Estimates, from a fitted model

ML-estimated band gap [eV]:
Sr11Zr2N10: 1.73
Pb0.3Ba0.7Fe2S2O: 0.75
Zn4O1.5Se1.5S: 2.46
RuSi2: 0.83
Rb2YAgI6: 3.19
FeSCl7: 2.76
K0.3Na0.7HoC2O6: 6.00
monoclinic CdB12(H5O12)2 (P21/c): 4.53